Surrogate-model predictions

| Compound | Theory | Remark | Result |
|---|---|---|---|
| film of ThNi$_{2}$(10-11) on β-W(100) | estimated r²SCAN+rVV10 | - | work of separation (WoS) 4.36 J/m2 |
| Fd-3m LuRh2(110) on P42/nmc HfO2(100) | estimated r²SCAN+rVV10 | this method failed a lab check: work of separation | work of separation (WoS) 1.91 J/m2 |
| film of YN(100) on Sr$_{2}$Si(100) | estimated r²SCAN+rVV10 | - | work of separation (WoS) 0.65 J/m2 |
| RuAl(110) on LaGaO3(010) (orthorhombic perovskite structure) | estimated r²SCAN+rVV10 | this method failed a lab check: a work of adhesion's change between two substrates | interfacial cleavage energy 2.39 J/m2 |
| film of Au(111) on NiB(110) | estimated r²SCAN+rVV10 | - | work of separation (WoS) 2.59 J/m2 |
| Sc(0001)–CaF$_{2}$(111) interface | estimated r²SCAN+rVV10 | this method failed a lab check: a work of adhesion's change between two substrates | interfacial cleavage energy 0.75 J/m2 |
| Pnma P2O5(100) on P2/c LuTaO4(010) | estimated r²SCAN+rVV10 | - | work of separation (WoS) 0.29 J/m2 |
| film of ScAl$_{3}$(110) on Nb(111) | estimated r²SCAN+rVV10 | - | work of separation (WoS) 3.79 J/m2 |